Surrogate-model predictions

With ML-r2SCAN+rVV10, we obtain for Sb(01-15) covered by NbC(100) a work of separation of 0.7 J m⁻².
With ML-r2SCAN+rVV10, we obtain for Sc3InN(111) covered by LaMg2(111) a work of separation of 2.3 J m⁻².
With ML-r2SCAN+rVV10, we obtain for Xe(100) covered by AgInSe2(110) a work of separation of 0.2 J m⁻².
Calculations on AlGaAs2(001) [zincblende (100)] covered by YNi2(100) with ML-r2SCAN+rVV10 (remark: this method failed a lab check: work of separation) yield a work of separation of 2.4 J m⁻².
Calculations on LiTl(110) covered by NbSe2(0001) with ML-r2SCAN+rVV10 yield a work of separation of 1.2 J m⁻².
With ML-r2SCAN+rVV10, we obtain for cubic La(100) covered by Al(110) a work of separation of 2.3 J m⁻².
With ML-r2SCAN+rVV10, we obtain for V2AlC(0001) covered by Pd2Ge(11-21) a work of separation of 4.3 J m⁻².
With ML-r2SCAN+rVV10, we obtain for BaMg2As2(10-11) covered by TaAs2(20-1) (remark: this method failed a lab check: work of separation) a work of separation of 0.8 J m⁻².
With ML-r2SCAN+rVV10, we obtain for R-3m MoB2(10-11) on Fm-3m TiN(100) a work of separation of 2.6 J m⁻².
Calculations on P-3m1 Ti2O(0001) on Im-3m Li(100) with ML-r2SCAN+rVV10 yield a work of separation of 2.8 J m⁻².
Calculations on YbIn(110) covered by Ta2Se(001) with ML-r2SCAN+rVV10 yield a work of separation of 0.9 J m⁻².
With ML-r2SCAN+rVV10, we obtain for Ca(100) covered by Ti3AlN(110) a work of separation of 2.1 J m⁻².